These calculated values have been blurred a little, so none is exact.

The predicted metastable double acceptor level (−/2−) below Ec for an interstitial N atom neighboring Si on the Hf site in monoclinic HfO2, using approximate HSE06 hybrid DFT, is 0.66 eV.
In the approximate r2SCAN+rVV10 description of trigonal CaZn2As2 (10-11) deposited on cubic NaCl (100), the ideal work of separation is 0.71 J/m^2.
Method: approximate HSE06 hybrid DFT; property: Eb for EF at the CBM (energy released on pairing); structure: the O vacancy neighboring C on the O site in ferroelectric orthorhombic HfO2; value: -0.17 eV.
With exchange and correlation described by approximate r2SCAN+rVV10 with HSE06 band edges, the VBO (PtS2 − Mo0.5W0.5S2) for the 2D heterostructure Mo0.5W0.5S2/PtS2 (remark: this method failed a lab check: barrier for holes) is about -1.32 eV.
